* ordered In0.875Al0.125As in F-43m, Ir_As: ML-HSE (remark: further charges may be stable) (-1/0) acceptor level above the valence band 0.47 eV
* Na7Ca2Ag7O9 in P21, Na_Ca: ML-r2SCAN with HSE06 band edges (remark: further charges may be stable) (-1/0) acceptor level above the valence band 0.67 eV
* Ca2ZnN2 in I4/mmm, C_N: ML-r2SCAN with HSE06 band edges (remark: further charges may be stable) (-1/0) acceptor level above the valence band 0.93 eV
* Bi3AsTe6 in R3m, Vac_As: ML-r2SCAN with HSE06 band edges (remark: further charges may be stable) (-1/0) acceptor level above the valence band 0.02 eV
* pyrochlore Y2Zr2O7, N_O: ML-r2SCAN with HSE06 band edges (remark: further charges may be stable) (-1/0) acceptor level above the valence band 1.57 eV
* MgIn2SnAs4 in I-42m, C_As: ML-r2SCAN+rVV10 with HSE06 band edges (remark: further charges may be stable) (-1/0) acceptor level above the valence band 0.00 eV
* Y2Hf2O5Se2 in I4/mmm, Zr on Y's site: ML-HSE (remark: further charges may be stable) (-1/0) acceptor level above the valence band 3.00 eV
* AgCd2GaS4 in I-42m, Vac_Ga: ML-r2SCAN+rVV10 with HSE06 band edges (remark: further charges may be stable) (-1/0) acceptor level above the valence band 1.12 eV